Surrogate-model predictions

Zr substituting Zn and migrating via a Zn vacancy with charge 0 in ZnO (wurtzite) was studied in ML-estimated r2SCAN, where its diffusion barrier equals 1.46 eV.
Within estimated r2SCAN, migration of interstitial lutetium in HfO2 (P21/c) (monoclinic, charge +3) is found to have a migration barrier of 2.38 eV.
Mo atom at an interstitial site in the 0 charge state in Al2O3 (R-3c) (corundum) was studied in estimated r2SCAN, where its activation energy for migration equals 2.64 eV.
Ga substituting Te and migrating via a Te vacancy in charge state +2 in ZnTe (F-43m) (zinc-blende) was studied in surrogate HSE06, where its migration barrier equals 1.54 eV.
The 0 state of Sb in interstitial configuration in SiO2 (α-quartz) was studied in ML-estimated r2SCAN, where its migration barrier equals 0.55 eV.
The +1 state of Pd interstitial in SnO (tetragonal) was studied in ML-predicted r2SCAN, where its rate-limiting migration barrier equals 0.61 eV.
The Pd_N-V_N pair in TiN (rock-salt) was studied in ML-predicted r2SCAN, where its migration barrier equals 3.47 eV.
Within ML-estimated r2SCAN, interstitially diffusing Ta in charge state +2 in YF3 (orthorhombic) is found to have a migration enthalpy of 1.93 eV.